Surrogate-model predictions

formula & symmetry & system & theory & result \\
\hline
zinc-blende SiC & - & complex of Sc at a site normally held by C and Ni occupying one C site at nearest-neighbour separation & ML-HSE06 & pair binding energy (Ni_C(-1) + Sc_C(-1) → Ni_C–Sc_C(-2)) 0.45 eV \\
monoclinic HfO2 & P21/c & H_i interstitial beside interstitial copper & ML-predicted HSE06 & binding energy (positive if they attract) (Fermi level at the host's own trapped hole's level) -0.79 eV \\